Estimates, from a fitted model

Short answer: ML-estimated lattice part of the thermal conductivity of ZnBe2P2 is 5.5 W m⁻¹ K⁻¹.